Output of a DFT surrogate for possibly hypothetical materials (not first-principles results):

formula, symmetry, theory, CBM effective mass [m₀]
F7MoSrZn, No. 167, ML-r²SCAN, 0.60